| Compound | Symmetry | Method | Result |
|---|---|---|---|
| TiTa<sub>6</sub>Nb | P-3m1, No. 164 | ML-DFT-r2SCAN | plasma energy ħω_p 6.03 eV |
| TiMnCo<sub>2</sub>Ir<sub>2</sub>Al<sub>2</sub> | Pmmm, No. 47 | ML-DFT-r2SCAN | plasma energy ħω_p 2.70 eV |
| Sr<sub>2</sub>Ru<sub>12</sub>P<sub>7</sub> | P3m1, No. 156 | ML-DFT-r2SCAN | plasma energy ħω_p 2.29 eV |
| TaRuPd | I4mm, No. 107 | ML-DFT-r2SCAN | plasma energy ħω_p 4.22 eV |
| NiPd<sub>3</sub>P<sub>12</sub> | R-3, No. 148 | ML-r2SCAN+rVV10 | plasma energy ħω_p 2.43 eV |
| Ba<sub>9</sub>Ga<sub>5</sub>Co<sub>3</sub>Ge<sub>6</sub>Ru<sub>3</sub> | Pnma, No. 62 | ML-DFT-r2SCAN | plasma energy ħω_p 1.15 eV |
| YMg<sub>3</sub>Zr<sub>6</sub>AlGa<sub>2</sub> | R-3m, No. 166 | ML-DFT-r2SCAN | plasma energy ħω_p 2.36 eV |
| Tb<sub>2</sub>Cu<sub>15</sub>Au<sub>2</sub> | R-3m, No. 166 | ML-DFT-r2SCAN | plasma energy ħω_p 4.35 eV |
| Sr3Ga4CuPt2 | Pbcn | ML-DFT-r2SCAN | plasma energy ħω_p 3.61 eV |
| K<sub>2</sub>Fe<sub>3</sub>PtO<sub>8</sub> | R-3m, No. 166 | ML-r2SCAN+U | plasma energy ħω_p 0.85 eV |
| Nb<sub>4</sub>Fe<sub>2</sub>Co<sub>13</sub>Pt<sub>2</sub> | Amm2, No. 38 | ML-DFT-r2SCAN | plasma energy ħω_p 2.37 eV |
| V<sub>6</sub>HfCr<sub>5</sub> | Cmmm, No. 65 | ML-DFT-r2SCAN | plasma energy ħω_p 4.20 eV |
| Ag<sub>5</sub>Au<sub>6</sub>Zn | Cmmm, No. 65 | ML-DFT-r2SCAN | plasma energy ħω_p 7.94 eV |
| Pd<sub>3</sub>Ru<sub>2</sub>Au | P4/mmm, No. 123 | ML-DFT-r2SCAN | plasma energy ħω_p 5.60 eV |
| NiZnAl<sub>4</sub> | P4/nbm, No. 125 | ML-DFT-r2SCAN | plasma energy ħω_p 6.54 eV |
| WBiTe<sub>4</sub> | P2/m, No. 10 | ML-r2SCAN+rVV10 | plasma energy ħω_p 2.69 eV |
| HfSi<sub>2</sub>Mo | Immm, No. 71 | ML-DFT-r2SCAN | plasma energy ħω_p 3.50 eV |
| V<sub>4</sub>Mo<sub>4</sub>Cr | I4/mmm, No. 139 | ML-DFT-r2SCAN | plasma energy ħω_p 5.76 eV |
| GaSr | C2/m, No. 12 | ML-r2SCAN+rVV10 | plasma energy ħω_p 2.51 eV |
| Y2Rh4Ge3Si | Pm | ML-DFT-r2SCAN | plasma energy ħω_p 3.94 eV |
| CaY6As4 | I4/mmm | ML-DFT-r2SCAN | plasma energy ħω_p 2.38 eV |
| SrMnAl<sub>9</sub> | P6<sub>3</sub>/mmc, No. 194 | ML-DFT-r2SCAN | plasma energy ħω_p 3.55 eV |
| La4Ni3Pb4 | R3 | ML-DFT-r2SCAN | plasma energy ħω_p 1.67 eV |
| MnNbPdSe<sub>4</sub> | Cm, No. 8 | ML-DFT-r2SCAN | intraband plasma energy at the r2SCAN level 1.85 eV |